We used a machine-learned model to estimate what the named method would give for every value below; these are not calculations or measurements. Some random noise has been added.

ML-predicted HSE06 predicts the binding energy (positive if they attract) (between neutral defects) for the Sc_{i}-Al_{Si} associate in zinc blende SiGe (ordered alloy) to be 1.68 eV.
At the ML-predicted HSE06 level, the pair binding energy (energy cost of separating the pair) for neutral defects for a nearest-neighbor Cl_Ge–Va_Ge pair in α-Ge is about 1.87 eV.
We consider a complex of substitutional W and substitutional Zr in Ge, for which the ML-predicted HSE06 pair binding energy (energy cost of separating the pair) for neutral defects is 1.59 eV.
Property: binding energy (neutral defects, positive means attraction); system: Ag in an interstitial position complexed with substitutional Se in diamond cubic Si (Fd-3m); ML-predicted HSE06 value: 0.2 eV.
The short answer is that the ML-predicted HSE06 binding energy E_b for neutral defects (isolated defects minus complex) for the Sn_{Si}–Sr_{Si} pair in diamond cubic Si is 0.6 eV.
The binding energy (neutral pair from neutral constituents, energy cost of separating the pair) obtained with ML-predicted HSE06 for O on Ge's site next to interstitial Ru in zinc-blende SiGe (F-43m, an ordered alloy) is about 2.36 eV.
